Rough figures, taken from calculations and perturbed at random

[approximate r2SCAN] Ru (P63/mmc), W hopping via vacancies, hcp, on Ru's site, paired with a vacancy of Ru: migration enthalpy (in all three dimensions) = 2.11 eV
[approximate r2SCAN] Rh (Fm-3m), Mn on the Rh site paired with a Rh vacancy, fcc: migration energy (in all three dimensions) = 2.14 eV
[approximate r2SCAN] SiC (P63mc), Na migration by the interstitial mechanism, 4H, charge +1: hopping barrier for long-range diffusion (within the (0 0 1) plane) = 2.68 eV
[approximate HSE06] GaSb (F-43m), Sc_Ga + V_Ga complex [-3], zinc-blende: migration energy (in all three dimensions) = 2.32 eV
[approximate r2SCAN] YOF (R-3m), B interstitial in the +3 charge state, rhombohedral (remark: In r2SCAN a form with the displaced host atom further from the guest, or the host further rearranged, lies up to 0.2 eV below the lowest compact form; In r2SCAN the search met a form with two or more host atoms on other elements' sites, 1.2 eV under the path's top): activation energy for migration (within the (0 0 1) plane) = 0.34 eV
[approximate r2SCAN] C (Fd-3m), N migration by the vacancy mechanism, diamond-cubic, on C's site, paired with a vacancy of C, charge 0, unpaired electrons: 1: migration energy (in all three dimensions) = 5.52 eV
[approximate r2SCAN] TaN (P-6m2), vacancy-mediated Au diffusion, WC-type, on Ta's site, paired with a vacancy of Ta: rate-limiting migration barrier (within the (0 0 1) plane) = 3.19 eV
[approximate r2SCAN] BeO (P63mc), Au in interstitial configuration [-1], wurtzite (remark: In r2SCAN a form with the displaced host atom further from the guest, or the host further rearranged, lies up to 0.3 eV below the lowest compact form): activation energy for migration (within the (0 0 1) plane) = 1.33 eV
[approximate r2SCAN] rock-salt TiC, interstitial N atoms: migration barrier (in all three dimensions) = 3.06 eV
[approximate r2SCAN] TaC (Fm-3m), Mo migration by the vacancy mechanism, rock-salt, on Ta's site, paired with a vacancy of Ta (remark: The lowest form has the vacancy as far from the guest as the definition allows, so they may repel, and be kept together only by the definition): migration barrier (in all three dimensions) = 5.11 eV
[approximate r2SCAN] Ti (P63/mmc), Ti-site Ru with an adjacent Ti vacancy, hcp: migration energy (in all three dimensions) = 0.7 eV
[approximate r2SCAN] Y3Al5O12 (Ia-3d), interstitially diffusing As, q = -1, garnet (remark: In r2SCAN a form with the displaced host atom further from the guest, or the host further rearranged, lies up to 0.4 eV below the lowest compact form; The lowest form's or the saddle's largest moves, in the smaller cell and then in HSE06, add up to over 0.8 Å, so HSE06's value is less sure): migration barrier (in all three dimensions) = 1.49 eV